Surrogate-model predictions

| Compound | Method | Remark | Result |
|---|---|---|---|
| P63/mmc MnTe(0001) on P63/mmc MoTe2(0001) | estimated r²SCAN+rVV10 | - | interface separation energy 0.23 J m-2 |
| R-3m Pt2Te3(0001) on Fm-3m PtIn2(111) | estimated r²SCAN+rVV10 | - | interface separation energy 0.68 J m-2 |
| CuAlO2(01-12) (R-3m) grown on LaOF(001) (P4/nmm) | estimated r²SCAN+rVV10 | - | interface separation energy 1.12 J m-2 |
| Sb2TeSe2(0001) (R3m) grown on ThO2(111) (Fm-3m) | estimated r²SCAN+rVV10 | - | interface separation energy 0.43 J m-2 |
| Cu(001)/wurtzite-type BeO(10−10) | estimated r²SCAN+rVV10 | this method failed a lab check: a work of adhesion's change between two substrates | work of interfacial separation per unit area 0.74 J m-2 |
| YH2(110) (Fm-3m) grown on ZrO2(210) (Pca2_1) | estimated r²SCAN+rVV10 | this method failed a lab check: work of separation | interface separation energy 1.77 J m-2 |
| Pt(001)/rhombohedral MoB2-type MoB2(10−14) | estimated r²SCAN+rVV10 | this method has passed no lab check, and failed one on pairs that react | work of interfacial separation per unit area 4.39 J m-2 |
| Ta2Ni(101) (I4/mcm) grown on Ni3Sn4(001) (C2/m) | estimated r²SCAN+rVV10 | - | interface separation energy 3.5 J m-2 |
| Fd-3m HfMo2(111) on P-31c Ti6O(10-10) | estimated r²SCAN+rVV10 | - | interface separation energy 5.22 J m-2 |
| Ta2B(001) (I4/mcm) grown on SrTl(100) (Pm-3m) | estimated r²SCAN+rVV10 | - | interface separation energy 2.55 J m-2 |
| FeGa3(001) (P4_2/mnm) grown on SrS(100) (Fm-3m) | estimated r²SCAN+rVV10 | - | interface separation energy 0.85 J m-2 |
| Mo(110) (Im-3m) grown on OsAs2(010) (Pnnm) | estimated r²SCAN+rVV10 | this method failed a lab check: work of separation | interface separation energy 3.51 J m-2 |
| Cu2SnTe3(010) (Imm2) grown on CaSe(100) (Fm-3m) | estimated r²SCAN+rVV10 | this method failed a lab check: work of separation | interface separation energy 0.4 J m-2 |
| Hf(10-10) (P6_3/mmc) grown on Ag2SO4(111) (Fddd) | estimated r²SCAN+rVV10 | this method failed a lab check: work of separation | interface separation energy 3.14 J m-2 |
| Fm-3m NbN(100) on Fm-3m Mg2Ge(110) | estimated r²SCAN+rVV10 | this method failed a lab check: work of separation | interface separation energy 1.46 J m-2 |
| Co2Si(100) (Pnma) grown on Ag2O3(010) (Fdd2) | estimated r²SCAN+rVV10 | this method failed a lab check: work of separation | interface separation energy 5.55 J m-2 |
| Pm-3m HoTl(110) on Fm-3m TaN(100) | estimated r²SCAN+rVV10 | - | interface separation energy 2.06 J m-2 |
| CoAl(110) on TaN(001) (rock salt structure) | estimated r²SCAN+rVV10 | this method has passed no lab check, and failed one on pairs that react | work of interfacial separation per unit area 3.14 J m-2 |
| Cu(111) (Fm-3m) grown on NaF(100) (Fm-3m) | estimated r²SCAN+rVV10 | this method failed a lab check: work of separation | interface separation energy 0.38 J m-2 |
| Cu(001)/Ti-terminated 312 MAX-type Ti3AlC2(0001) | estimated r²SCAN+rVV10 | this method has passed no lab check, and failed one on pairs that react | work of interfacial separation per unit area 4.26 J m-2 |
| GeSe(001) (Pnma) grown on CuGaS2(110) (I-42d) | estimated r²SCAN+rVV10 | - | interface separation energy 0.49 J m-2 |
| La(111)/C-terminated antiperovskite-type Ti3AlC(111) | estimated r²SCAN+rVV10 | this method has passed no lab check, and failed one on pairs that react | work of interfacial separation per unit area 3.03 J m-2 |
| DyH2(111) (Fm-3m) grown on SiTe2(01-11) (P-3m1) | estimated r²SCAN+rVV10 | - | interface separation energy 1.43 J m-2 |
| HfGe2(010) (Cmcm) grown on BaSiN2(010) (Cmce) | estimated r²SCAN+rVV10 | this method failed a lab check: work of separation | interface separation energy 0.85 J m-2 |